Estimates for ideal, clean interfaces

1. monoclinic CoGe(100)/WC-type MoP(0001): ML-predicted r2SCAN+rVV10 work of separation 4.05 J/m²
2. film of Ti(0001) on NaTaO3(120): ML-predicted r2SCAN+rVV10 (remark: this method failed a lab check: a work of adhesion's change between two substrates) work of separation 2.27 J/m²